ML estimates for real and hypothetical materials (not simulated directly).

non-crystalline TiO₂-BaO-Nb₂O₅ (27 mol% BaO and 8.1 mol% Nb₂O₅, balance TiO₂) | ML-r²SCAN with HSE06's shift (remark: a learned potential made the glass; this method failed a lab check) | predicted Tauc gap: 4.3 eV
non-crystalline Ge₃₅As₃₁Te₂₄Se₁₀ | ML-r²SCAN with HSE06's shift (remark: a learned potential made the glass; this method failed a lab check) | predicted Tauc gap: 0.6 eV
amorphous Hf73Fe27 oxide | ML-r²SCAN with HSE06's shift (remark: a learned potential made the glass; this method failed a lab check) | predicted Tauc gap: 4.3 eV
amorphous Lu37B34Si29 oxynitride with 50% N | ML-r²SCAN with HSE06's shift (remark: a learned potential made the glass; this method failed a lab check) | predicted Tauc gap: 4.4 eV
non-crystalline BaO-doped ZrO₂ (12 mol% BaO) | ML-r²SCAN with HSE06's shift (remark: a learned potential made the glass; this method failed a lab check) | predicted Tauc gap: 5.2 eV
non-crystalline Y₂O₃-CaO (48.1 mol% Y₂O₃, balance CaO) | ML-r²SCAN with HSE06's shift (remark: a learned potential made the glass; this method failed a lab check) | predicted Tauc gap: 4.9 eV
amorphous Mg37As11Te26In26 | ML-r²SCAN with HSE06's shift (remark: a learned potential made the glass; this method failed a lab check) | predicted Tauc gap: 1.3 eV
amorphous Al64Co36 oxide | ML-r²SCAN with HSE06's shift (remark: a learned potential made the glass; this method failed a lab check) | predicted Tauc gap: 4.1 eV